amorphous Al63B33Fe4 oxide by ML-DFT (r2SCAN) (remark: a learned potential made the glass) -> low-frequency dielectric constant 6.91
non-crystalline BaBOx (Ba:B = 64:36) by ML-DFT (r2SCAN) (remark: a learned potential made the glass) -> low-frequency dielectric constant 13.0
non-crystalline ZrNbTaOx (Zr:Nb:Ta = 61:29:10) by ML-DFT (r2SCAN) (remark: a learned potential made the glass) -> low-frequency dielectric constant 23.3
non-crystalline LaZnSiInOx (La:Zn:Si:In = 67:17:10:6) by ML-DFT (r2SCAN) (remark: a learned potential made the glass) -> low-frequency dielectric constant 22.0
non-crystalline HfBaTaOx (Hf:Ba:Ta = 48:36:16) by ML-DFT (r2SCAN) (remark: a learned potential made the glass) -> low-frequency dielectric constant 15.6
non-crystalline TiTaAlSiOx (Ti:Ta:Al:Si = 39:34:21:6) by ML-DFT (r2SCAN) (remark: a learned potential made the glass) -> low-frequency dielectric constant 17.2
amorphous Te72Sc15Mo13 oxynitride with 57% N by ML-DFT (r2SCAN) (remark: a learned potential made the glass) -> low-frequency dielectric constant 21.5
non-crystalline hafnium tantalum silicon oxide (Ta/(Hf+Ta+Si) = 0.11, Si/(Hf+Ta+Si) = 0.04) by ML-DFT (r2SCAN) (remark: a learned potential made the glass) -> low-frequency dielectric constant 18.5
non-crystalline Ge–Te–Se–S (29 at.% Ge, 13 at.% Te, 51 at.% Se and 7 at.% S) by ML-DFT (r2SCAN) (remark: a learned potential made the glass) -> low-frequency dielectric constant 9.7
amorphous Bi51Zn49 oxide by ML-DFT (r2SCAN) (remark: a learned potential made the glass) -> low-frequency dielectric constant 20.3
non-crystalline ZnGaHfSiOx (Zn:Ga:Hf:Si = 38:32:22:8) by ML-DFT (r2SCAN) (remark: a learned potential made the glass) -> low-frequency dielectric constant 13.1
amorphous Ti50Zr29Pb21 oxide by ML-DFT (r2SCAN) (remark: a learned potential made the glass) -> low-frequency dielectric constant 26.5
amorphous Se77Al23 oxide by ML-DFT (r2SCAN) (remark: a learned potential made the glass) -> low-frequency dielectric constant 7.7
amorphous Y57La43 oxide by ML-DFT (r2SCAN) (remark: a learned potential made the glass) -> low-frequency dielectric constant 21.6
non-crystalline ZrBaTiOx (Zr:Ba:Ti = 51:26:23) by ML-DFT (r2SCAN) (remark: a learned potential made the glass) -> low-frequency dielectric constant 19.3
amorphous Al76Nb24 oxide by ML-DFT (r2SCAN) (remark: a learned potential made the glass) -> low-frequency dielectric constant 12.0
non-crystalline Si-Ca-O-N (cation ratio Si:Ca = 78:22, N/(N+O) = 0.3) by ML-DFT (r2SCAN) (remark: a learned potential made the glass) -> low-frequency dielectric constant 7.5
non-crystalline ZnAlInOx (Zn:Al:In = 67:26:7) by ML-DFT (r2SCAN) (remark: a learned potential made the glass) -> low-frequency dielectric constant 11.3
non-crystalline Si-Al-O-N (cation ratio Si:Al = 78:22, N/(N+O) = 0.09) by ML-DFT (r2SCAN) (remark: a learned potential made the glass) -> low-frequency dielectric constant 4.79
non-crystalline 78SiO₂-11HfO₂-11TiO₂ (mol%) by ML-DFT (r2SCAN) (remark: a learned potential made the glass) -> low-frequency dielectric constant 5.33
non-crystalline titanium zinc oxide (Zn/(Ti+Zn) = 0.13) by ML-DFT (r2SCAN) (remark: a learned potential made the glass) -> low-frequency dielectric constant 30.4
non-crystalline TiNbGeTaOx (Ti:Nb:Ge:Ta = 51:21:17:11) by ML-DFT (r2SCAN) (remark: a learned potential made the glass) -> low-frequency dielectric constant 21.0
non-crystalline TaTiGeNbOx (Ta:Ti:Ge:Nb = 51:21:19:9) by ML-DFT (r2SCAN) (remark: a learned potential made the glass) -> low-frequency dielectric constant 17.2
non-crystalline Si–As (48 at.% Si and 52 at.% As) by ML-DFT (r2SCAN) (remark: a learned potential made the glass) -> low-frequency dielectric constant 12.6
non-crystalline ZrHfLuOx (Zr:Hf:Lu = 63:32:5) by ML-DFT (r2SCAN) (remark: a learned potential made the glass) -> low-frequency dielectric constant 22.0
non-crystalline B-Sr-Si-O-N (cation ratio B:Sr:Si = 44:30:26, N/(N+O) = 0.44) by ML-DFT (r2SCAN) (remark: a learned potential made the glass) -> low-frequency dielectric constant 8.5
amorphous Al31Y29Ca24Hf16 oxide by ML-DFT (r2SCAN) (remark: a learned potential made the glass) -> low-frequency dielectric constant 14.4
non-crystalline BaSiMgTiOx (Ba:Si:Mg:Ti = 37:30:27:6) by ML-DFT (r2SCAN) (remark: a learned potential made the glass) -> low-frequency dielectric constant 11.1
amorphous Ta57Al27Hf16 oxide by ML-DFT (r2SCAN) (remark: a learned potential made the glass) -> low-frequency dielectric constant 15.0
amorphous Ga87Ca13 oxynitride with 35% N by ML-DFT (r2SCAN) (remark: a learned potential made the glass) -> low-frequency dielectric constant 12.6
non-crystalline Ag–Ga–Te–Se (25 at.% Ag, 15 at.% Ga, 26 at.% Te and 34 at.% Se) by ML-DFT (r2SCAN) (remark: a learned potential made the glass) -> low-frequency dielectric constant 21.8
non-crystalline Mg-Zr-O-N (cation ratio Mg:Zr = 69:31, N/(N+O) = 0.07) by ML-DFT (r2SCAN) (remark: a learned potential made the glass) -> low-frequency dielectric constant 15.4